ML estimates for materials that may not exist (not first-principles results)

Calculations on In0.3125Ga0.6875As/In0.375Al0.625As0.6875Sb0.3125 on GaAs(001) with ML-HSE06 + SOC (remark: this method failed a lab check) yield a valence band lineup (In0.3125Ga0.6875As measured from In0.375Al0.625As0.6875Sb0.3125) of -0.2 eV.